Surrogate-model predictions

NiAl(110) on a PbWO₄(101) substrate by ML-r2SCAN+rVV10 (remark: this method failed a lab check: a work of adhesion's change between two substrates) -> work of separation 0.7 J m-2
Fm-3m Ir(111) on Fm-3m Yb(100) by ML-r2SCAN+rVV10 -> work of separation 3.4 J m-2
hcp Tl(0001) on orthorhombic Pd₃S(001) by ML-r2SCAN+rVV10 -> work of separation 2.12 J m-2
Al(111) on TiAl-ended Ti3AlC(111) (antiperovskite structure) by ML-r2SCAN+rVV10 (remark: this method has passed no lab check, and failed one on pairs that react) -> work of separation 3.23 J m-2
cubic MgPd(100) on tetragonal K₂PtCl₄(001) by ML-r2SCAN+rVV10 (remark: this method failed a lab check: work of separation) -> work of separation 0.45 J m-2
rhombohedral Pt₂Te₃(0001) on hexagonal AuSn(101̄1) by ML-r2SCAN+rVV10 -> work of separation 0.7 J m-2
cubic HfRu(111) on hexagonal VB₂(101̄2) by ML-r2SCAN+rVV10 -> work of separation 4.45 J m-2
cubic BN(110) on rhombohedral NiBr₂(0001) by ML-r2SCAN+rVV10 -> work of separation 0.28 J m-2
orthorhombic SrSnO₃(010) on tetragonal SrS₂(112) by ML-r2SCAN+rVV10 -> work of separation 1.36 J m-2
P63/mmc RhTe(10-11) on Fm-3m Na2O(111) by ML-r2SCAN+rVV10 (remark: this method failed a lab check: work of separation) -> work of separation 0.78 J m-2
δ-Ni₂Si(001) on hexagonal Co(0001) by ML-r2SCAN+rVV10 -> work of separation 3.95 J m-2
cubic Laves phase YNi₂(111) on cubic LuMg(111) by ML-r2SCAN+rVV10 -> work of separation 3.53 J m-2
cubic RuGe(110) on rhombohedral AlF₃(101̄4) by ML-r2SCAN+rVV10 -> work of separation 0.37 J m-2
orthorhombic Nb₃B₄(001) on tetragonal AlInAs₂(112) [zincblende (110)] by ML-r2SCAN+rVV10 (remark: this method failed a lab check: work of separation) -> work of separation 2.61 J m-2
Pnma Ir3Si4(100) on I4/mmm NbGa3(101) by ML-r2SCAN+rVV10 -> work of separation 3.17 J m-2
P-6m2 MoC(11-20) on Fm-3m Cu(100) by ML-r2SCAN+rVV10 -> work of separation 3.4 J m-2
cubic Co₂MnSi(110) on β′-TaRu(110) by ML-r2SCAN+rVV10 -> work of separation 4.53 J m-2
Immm Na2PtO2(011) on P-3m1 SnS2(0001) by ML-r2SCAN+rVV10 -> work of separation 0.59 J m-2
Li(110) on Zr-ended Zr2SnC(0001) (211 MAX structure) by ML-r2SCAN+rVV10 (remark: this method has passed no lab check, and failed one on pairs that react) -> work of separation 1.95 J m-2
α-Al(100) on CsCl-type PrCd(111) by ML-r2SCAN+rVV10 -> work of separation 1.85 J m-2
Pm-3m NiAl(110) on P6/mmm SrPd5(11-21) by ML-r2SCAN+rVV10 -> work of separation 3.04 J m-2
Fm-3m Al(100) on P63/mcm Zr5Si3(10-10) by ML-r2SCAN+rVV10 -> work of separation 3.49 J m-2
orthorhombic Sn₂S₃(001) on monoclinic SrAl₄O₇(100) by ML-r2SCAN+rVV10 -> work of separation 0.49 J m-2
cubic Co₂MnSi(111) on hexagonal Sc₅Ge₃(0001) by ML-r2SCAN+rVV10 -> work of separation 3.66 J m-2